About these data: all values are estimated by a machine-learned model of the named method and are neither calculated nor measured. Some random noise has been added.

As for Sb at a site normally held by Si at the interface of Ti₃Cu₄ on silicon(110) (remark: an idealized interface), the segregation energy (best interface site versus semiconductor bulk, negative values favour pile-up) with ML-r2SCAN meta-GGA comes out at -1.39 eV.
Entry for the amorphous scandium tantalate/silicon(001) heterointerface hosting Se on the Si sublattice (remark: an idealized interface; a learned potential made the glass): ML-r2SCAN meta-GGA dopant segregation energy (best interface site relative to the semiconductor interior, negative if the interface is preferred) = -3.05 eV.
Checked the ML-r2SCAN meta-GGA segregation energy (best interface site versus semiconductor bulk, negative values favour pile-up) for an interstitial Cr atom at the buried interface of Mo₃Ge (A15)-covered germanium(001) (remark: an idealized interface) and got about -3.31 eV.
For reference, the ML-r2SCAN meta-GGA bulk-to-interface transfer energy (dopant energy at the best interface site minus that in the semiconductor) for one Te atom in place of a host Si atom at the boundary between silicon(111) and a film of zirconium (remark: an idealized interface) is -1.8 eV.
Within ML-r2SCAN meta-GGA, the segregation energy (best interface site versus semiconductor bulk, negative values favour pile-up) for As at a site normally held by Si at the yttrium diboride/silicon(111) interface (remark: an idealized interface) comes to about -1.1 eV.
This section concerns one C atom in an interstitial position sitting between the CaGe film and the silicon(001) surface (remark: an idealized interface), whose segregation energy (final minus initial energy as the dopant leaves the semiconductor interior for the best interface site) in ML-r2SCAN meta-GGA is about -2.0 eV.
For the interface segregation energy of interstitial Pd at the plane of contact between vanadium disilicide and germanium(110) (remark: an idealized interface), ML-r2SCAN meta-GGA yields -2.27 eV.
